Formula & Space group & Theory & Shear modulus of elasticity [GPa] \\
\hline
La₆As₃PSe₂ & C2/m, monoclinic & ML-r²SCAN+rVV10 & 44.1 \\
BiAgAl₆ & P4/mmm, tetragonal & ML-r2SCAN & 23.0 \\